Machine-learning estimates, not calculations

ML-HSE06 predicts that the nearest-neighbour configuration of the P-on-Hf substitution and Lu on the Hf sublattice in ferroelectric orthorhombic HfO2 has an energy released by the reaction Lu_Hf(0) + P_Hf(+1) → Lu_Hf–P_Hf(+1) of 0.49 eV.